ML-r2SCAN+rVV10 predicts that amorphous S0.44Si0.35Se0.15Ge0.06 (remark: a learned potential made the glass) has a modulus of elasticity in tension of 17.7 GPa.
ML-r2SCAN+rVV10 gives amorphous Ge20Te32S26Se22 (remark: a learned potential made the glass) a modulus of elasticity in tension of 16.2 GPa.
ML-r2SCAN+rVV10 predicts that amorphous Bi78Pb22 oxide (remark: a learned potential made the glass) has a modulus of elasticity in tension of 33.2 GPa.
ML-r2SCAN+rVV10 gives amorphous C49B28Nb18N5 at 2.253 g/cm³ (remark: a learned potential made the glass) a modulus of elasticity in tension of 227 GPa.
ML-DFT-r2SCAN gives amorphous Fe80B15Ta5 (remark: a learned potential made the glass; the modulus is about 15% above a fully relaxed glass's) a modulus of elasticity in tension of 164 GPa.
ML-r2SCAN+rVV10 gives amorphous Al66Sc21Si13 oxide (remark: a learned potential made the glass) a modulus of elasticity in tension of 134 GPa.
ML-r2SCAN+rVV10 gives amorphous Si73Zn15Al12 oxide (remark: a learned potential made the glass) a modulus of elasticity in tension of 67 GPa.
ML-r2SCAN+rVV10 predicts that amorphous Ta13Se87 (remark: a learned potential made the glass) has a modulus of elasticity in tension of 16.3 GPa.
ML-r2SCAN+rVV10 gives amorphous Te0.42Ge0.38Sb0.2 (remark: a learned potential made the glass) a modulus of elasticity in tension of 30.0 GPa.
ML-r2SCAN+rVV10 gives amorphous In0.64Si0.36O1.68 (remark: a learned potential made the glass) a modulus of elasticity in tension of 91 GPa.
ML-r2SCAN+rVV10 predicts that amorphous As14Sb86 (remark: a learned potential made the glass) has a modulus of elasticity in tension of 30.6 GPa.
ML-r2SCAN+rVV10 predicts that amorphous Te0.56Ge0.31As0.13 (remark: a learned potential made the glass) has a modulus of elasticity in tension of 22.9 GPa.
ML-r2SCAN+rVV10 predicts that amorphous Nb0.69Te0.31O2.34 (remark: a learned potential made the glass) has a modulus of elasticity in tension of 61 GPa.
ML-r2SCAN+rVV10 predicts that amorphous niobium magnesium oxynitride (Nb0.63Mg0.37O0.464N0.987) (remark: a learned potential made the glass) has a modulus of elasticity in tension of 133 GPa.
ML-r2SCAN+rVV10 gives amorphous Sn0.76Si0.15Zn0.09O1.91 (remark: a learned potential made the glass) a modulus of elasticity in tension of 113 GPa.
ML-r2SCAN+rVV10 gives amorphous Si0.74B0.12H0.11Ni0.03 (1.967 g/cc) (remark: a learned potential made the glass) a modulus of elasticity in tension of 86 GPa.
ML-r2SCAN+rVV10 gives amorphous Al64La21B15 oxynitride with 10% N (remark: a learned potential made the glass) a modulus of elasticity in tension of 108 GPa.
ML-r2SCAN+rVV10 gives amorphous silicon-carbon-nitrogen-hydrogen (79 at.% Si, 5 at.% C, 10 at.% N and 6 at.% H, 2.348 g/cc) (remark: a learned potential made the glass) a modulus of elasticity in tension of 122 GPa.
ML-r2SCAN+rVV10 gives amorphous As66Ti30Zn4 oxide (remark: a learned potential made the glass) a modulus of elasticity in tension of 57 GPa.
ML-r2SCAN+rVV10 gives amorphous silicon zirconium oxynitride (Si0.87Zr0.13O1.797N0.135) (remark: a learned potential made the glass) a modulus of elasticity in tension of 76 GPa.
ML-r2SCAN+rVV10 predicts that amorphous In52Ge31Sn10B7 oxide (remark: a learned potential made the glass) has a modulus of elasticity in tension of 96 GPa.
ML-r2SCAN+rVV10 predicts that amorphous Si0.66B0.21Al0.13O1.83 (remark: a learned potential made the glass) has a modulus of elasticity in tension of 59 GPa.
ML-r2SCAN+rVV10 predicts that amorphous Ge0.35Te0.23Ga0.22Si0.2 (remark: a learned potential made the glass) has a modulus of elasticity in tension of 65 GPa.
ML-r2SCAN+rVV10 predicts that amorphous S56Si32Ti12 oxide (remark: a learned potential made the glass) has a modulus of elasticity in tension of 52.2 GPa.